Surrogate-model predictions for known or invented materials.

[ML-DFT-PBEsol] trigonal Bi4 In4 Mn1 Se22 V1 W4 (space group P3m1, no. 156): shear modulus = 18.0 GPa
[ML-r2SCANh] monoclinic Ca1 H1 O8 Ta3 (space group P2/m, no. 10): static relative permittivity = 25.8
[ML-r2SCANh] tetragonal Ag1 Ho1 Te2 (space group P4̄2₁m, no. 113): static relative permittivity = 17.0
[ML-DFT-r2SCAN] tetragonal Ga1 Pd4 Sc3 (space group P4/mmm, no. 123): shear modulus = 32.9 GPa
[ML-r2SCAN+rVV10] SiHg2Te2PSe3 (space group P-1): enthalpy of formation = -0.16 eV per atom
[ML-DFT-r2SCAN] Hf₃Sc on a-Al₂O₃ (remark: a learned potential made the glass; this method failed a lab check): effective metal work function = 3.57 eV
[ML-r2SCAN+rVV10 with HSE06 band edges] monolayer Bi2Te3 on TiS2 (remark: this method failed a lab check): Schottky barrier to the conduction band = 0.45 eV
[ML-r2SCAN+rVV10] MgZnAs2 (space group P21/c), (010) surface: surface formation energy = 0.70 J m⁻²
[ML-DFT-r2SCAN] orthorhombic Ba3 Ge2 Sr1 (space group Ibam, no. 72): mh* = 0.44 m0
[an ML model of the study of a defect (r2SCAN, against HSE06's band edges)] cubic Ru1 Si1 (space group P2₁3, no. 198), point defect Liᵢ (remark: further charges may be stable): mid-gap defect formation energy in the most favourable chemical-potential limit = 3.28 eV
[ML-r2SCAN+rVV10 with HSE06 band edges] zinc (0001) coating on Sn-terminated strontium stannate (010): Schottky barrier to the conduction band = 0.75 eV
[ML-DFT-r2SCAN] triclinic Al1 Mn1 O1 V2 Y3 (space group P1, no. 1): enthalpy of formation = -0.89 eV per atom
[ML-DFT-r2SCAN] Ir3Sc on amorphous Al2O3 (remark: a learned potential made the glass): work of separation with slabs frozen at the interface geometry = 2.69 J m⁻²
[ML-r2SCAN+rVV10 on a learned potential's paths] PbSe (space group Fm-3m), Pb migration by the vacancy mechanism, charge: 2, path: the easiest: migration energy ΔEm = 1.62 eV
[ML-r2SCAN+rVV10] a-Ga₀.₈₂Zn₀.₁₈O₁.₄₁ (remark: a learned potential made the glass): dens. = 5.24 g/cm^3
[ML-HSE06+D3] tetragonal Cu2 Hg1 Se4 Sn1 (space group I4̄, no. 82): enthalpy of formation = -0.33 eV per atom